Surrogate-model predictions

Within ML-r2SCAN+rVV10, a cubic NiAl(110)/cubic GaAs(110) junction (remark: this method failed a lab check: work of separation) is found to have an ideal work of separation (W_sep) of 1.46 J m-2.

Pa-3 PdAs2(111) on R-3m Sb(01-15) was studied in ML-r2SCAN+rVV10, where its ideal work of separation (W_sep) equals 1.29 J m-2.

Within ML-r2SCAN+rVV10, a cubic AuZn(110)/cubic Li(110) junction is found to have an ideal work of separation (W_sep) of 2.12 J m-2.

Within ML-r2SCAN+rVV10, Os(0001) on CoSi(110) (remark: this method has passed no lab check, and failed one on pairs that react) is found to have a separation work of 4.26 J m-2.

a trigonal SiTe2(01-11)/tetragonal ZrAl3(101) junction was studied in ML-r2SCAN+rVV10, where its ideal work of separation (W_sep) equals 1.79 J m-2.

a cubic YPt2(110)/hexagonal Ti2GaN(0001) junction was studied in ML-r2SCAN+rVV10, where its ideal work of separation (W_sep) equals 4.58 J m-2.

Within ML-r2SCAN+rVV10, a cubic CaF2(110)/rhombohedral ZnSnF6(01-12) junction is found to have an ideal work of separation (W_sep) of 0.39 J m-2.

Within ML-r2SCAN+rVV10, an orthorhombic Ni2Si(101)/cubic MgAu(100) junction is found to have an ideal work of separation (W_sep) of 2.7 J m-2.

a cubic HoRh(100)/trigonal SrZn2P2(0001) junction was studied in ML-r2SCAN+rVV10 (remark: this method failed a lab check: work of separation), where its ideal work of separation (W_sep) equals 2.62 J m-2.

Cu(001) on CoSi2(111) (fluorite structure) was studied in ML-r2SCAN+rVV10 (remark: this method has passed no lab check, and failed one on pairs that react), where its separation work equals 3.27 J m-2.

a hexagonal Ta2AlC(0001)/orthorhombic BiVO4(010) junction was studied in ML-r2SCAN+rVV10 (remark: this method failed a lab check: work of separation), where its ideal work of separation (W_sep) equals 3.04 J m-2.

Fm-3m Pt(110) on P4/mmm K2PdCl4(001) was studied in ML-r2SCAN+rVV10 (remark: this method failed a lab check: work of separation), where its ideal work of separation (W_sep) equals 0.84 J m-2.